Output of a DFT surrogate for known or invented materials (not calculations).

Task: estimate the ML-r²SCAN+U result for tetragonal VBiO4 (#109) (remark: without LO-TO splitting).
Answer: highest Γ-point phonon frequency 792 cm^-1

Task: estimate the ML-DFT-r2SCAN result for monoclinic Y6Pd2S (#14).
Answer: mean linear CTE at 300 K 11 ×10⁻⁶ K⁻¹

Q: What does ML-r²SCAN+rVV10 give for a stack of two MnSe2 monolayers (remark: this method failed a lab check)?
A: The interfacial work of separation is 0.32 J/m².

Task: estimate the ML-DFT-HSE06 result for orthorhombic Na2PrBr5 (#62) (remark: 4f levels left out).
Answer: predicted bandgap 4.9 eV